Learned estimates of DFT results for known or invented materials (not simulated directly).

[ML-r2SCAN meta-GGA] Cr2IrP2 (Immm): reflectivity at 550 nm = 48 %
[ML-r2SCAN meta-GGA] HfMg2Ti12ZnAg2 (P4/mmm): reflectivity at 550 nm = 60 %
[ML-r2SCAN+rVV10] MoCo2Te6 (P-31m): reflectivity at 550 nm = 50 %
[ML-r2SCAN meta-GGA] BrNiPd6 (I4/mmm): reflectivity at 550 nm = 62 %
[ML-r2SCAN meta-GGA] CaGaGe2 (P-3m1): reflectivity at 550 nm = 49 %
[ML-r2SCAN meta-GGA] CaAgCu2 (Pnma): reflectivity at 550 nm = 64 %
[ML-r2SCAN meta-GGA] HfV2Ga5 (I4/mmm): reflectivity at 550 nm = 54 %
[ML-r2SCAN meta-GGA] Ti3Ag (Cmmm): reflectivity at 550 nm = 60 %
[ML-r2SCAN meta-GGA] La3PdAg (P-1): reflectivity at 550 nm = 60 %
[ML-r2SCAN meta-GGA] Sr2Au4AlSn3 (P-4m2): reflectivity at 550 nm = 55 %
[ML-r2SCAN meta-GGA] Ba2MgPd4Bi3 (I4/mmm): reflectivity at 550 nm = 44 %
[ML-r2SCAN meta-GGA] La3Zn3In5Pt6 (I-4m2): reflectivity at 550 nm = 50 %
[ML-r2SCAN meta-GGA] In5Sr4S (I4/mmm): reflectivity at 550 nm = 56 %
[ML-r2SCAN meta-GGA] NiCoAl4 (P4/mmm): reflectivity at 550 nm = 39 %
[ML-r2SCAN meta-GGA] ZrRuRh2 (P4/mmm): reflectivity at 550 nm = 57 %
[ML-r2SCAN+rVV10] Na3Po2S (P-31m): reflectivity at 550 nm = 49 %